| Crystal | Symmetry | System | Theory | Remark | Result |
|---|---|---|---|---|---|
| Pd3Sm3O11 | Pn-3, cubic | (100)-oriented surface | ML-r²SCAN | - | ΔE_ads(OOH) at the r²SCAN level 3.44 eV |
| Cu5LaSi | P2_1/m, monoclinic | (100)-oriented surface | ML-RPBE | - | RPBE adsorption energy of O -1.58 eV |
| Be2SSe | I-42d, tetragonal | Be-site vacancy (VBe), in the growth that favours it most | ML-r2SCAN with HSE06 band edges | further charges may be stable | formation energy with the Fermi level at midgap 1.38 eV |
| β-Ga2O3/β-Ga0.5Al1.5O3 heterojunction on β-In0.25Ga1.75O3(−201) | - | - | an ML model of a dielectric-dependent hybrid+SOC | this method failed a lab check | barrier height for holes going from the first layer to the second layer 0.33 eV |
| amorphous SiO2/HfO2 with an oxide layer of 75% W and 25% Ba | - | - | ML-r²SCAN | a learned potential made the glass; this method failed a lab check; the HfO2 is largely crystalline | ΔVth -0.631 V |
| HfMnRh6 | P4/mmm | - | ML-r²SCAN | - | bulk elastic modulus 230 GPa |
| Cu(111) on Ga2O3(01−12) (corundum structure) | - | - | ML-r2SCAN+rVV10 | this method failed a lab check | interfacial work of separation 1.42 J/m2 |
| non-crystalline silicon lanthanum scandium oxynitride (Si0.76La0.18Sc0.06O1.102N0.519) | - | - | ML-r²SCAN | a learned potential made the glass | energy of formation -2.45 eV/atom |